To the reader: each result here is what a machine-learned model estimates the named functional would give, not a calculation or measurement. Some random noise has been added.

The estimated r2SCAN+rVV10 functional places the relaxed work of separation (impurity left on the energetically preferred surface) for the In(101)/Ta2O5(111) (B-type pentoxide structure) interface with O impurities at 2.0e14 cm⁻² (remark: this method failed a lab check: a work of adhesion's change between two substrates) at 0.84 J/m2.
Estimated HSE06 | the 1NN complex of the Hf-on-Ge substitution with Be at a site normally held by Ge in germanium | complex binding energy (sum of the two neutral formation energies minus that of the neutral pair) | 0.7 eV
Going by estimated HSE06, the pair binding energy for the Mn_Si substitutional defect and the vanadium interstitial in adjacent positions in the SiGe, ordered as zinc blende (the real alloy is random) lattice (remark: all defects neutral) should be 2.66 eV.
For the interfacial segregation energy of an interstitial Sc atom placed at the Zr2Si-on-Ge(111) interface (remark: an idealized interface), estimated r2SCAN yields -2.4 eV.
System: a vacancy decorated with three Te and one Se on adjacent substitutional sites in Ge (Fd-3m) (remark: all defects neutral); functional: estimated HSE06; total cluster binding energy: about 8.87 eV.
Estimated r2SCAN+rVV10 work of separation after relaxation for Ru(0001) on Ti-ended tetragonal perovskite-type PbTiO3(100) with 3.1e14 S atoms per square centimetre trapped beneath the film (remark: this method failed a lab check: a work of adhesion's change between two substrates): 0.39 J/m².
With the estimated r2SCAN functional, the relaxed work of adhesion for CuAu(101)/Ti-ended TiB2(0001) (aluminium diboride structure) with a sheet density of 7.4e14 S atoms per cm² between film and substrate (remark: not checked against measurements) works out to 0.3 J/m².
We report the estimated HSE06 attachment energy (one extra neutral interstitial joining a neutral cluster, positive if bound) for a complex of one vacancy and three As on adjoining lattice sites in silicon with the W_i defect attached as 2.3 eV.
Entry for one Ru atom in an interstitial position placed at the Li (bcc)-on-Si(111) interface (remark: an idealized interface): estimated r2SCAN energy of segregation (dopant at the optimal interface site minus dopant in the semiconductor) = -1.1 eV.
For the best-site segregation energy for a substitutional P atom placed at the PdGe-on-Si(111) interface (remark: an idealized interface), the estimated r2SCAN value is -0.7 eV.
For a system consisting of an extra Pd atom between lattice sites placed at the amorphous Hf0.7Ga0.3O1.85-on-SiGe3(001) interface (remark: an idealized interface; a learned potential made the glass), the estimated r2SCAN dopant segregation energy (positive if the dopant prefers the semiconductor interior to every interface site) is 0.1 eV.
In this work, the relaxed film-substrate work of separation for Al(111) on molybdenum disilicide-type MoSi2(001) with Cl at 3/4 monolayer coverage between them (remark: not checked against measurements) at the estimated r2SCAN level is 0.0 J/m².
According to estimated HSE06, the neutral-pair binding energy for the first-neighbour pair formed by the Si-on-Sc substitution and the Ru_i defect in bixbyite Sc2O3 equals about 1.0 eV.
The estimated HSE06 result for the neutral-state binding energy of the 1NN complex of N on the S sublattice with Ta at an interstitial site in ZnS is 3.9 eV.
For a system consisting of an interface holding Zr at 8.0 atoms per nm² between Cr(110) and tetragonal zirconia-type HfO2(101) (remark: not checked against measurements), the estimated r2SCAN relaxed interfacial work of separation is 1.5 J/m².
Method: estimated r2SCAN; property: relaxed separation energy per unit area; structure: an interface holding Mn at a dose of 1.4e15 cm^-2 between Au(001) and baddeleyite-type HfO2(-111) (remark: not checked against measurements); value: 1.0 J/m2.
For the defect-defect binding energy for one Ti atom in place of a host Ga atom and Al at an interstitial site side by side in zinc-blende GaSb (remark: all defects neutral), the estimated HSE06 value is 0.82 eV.
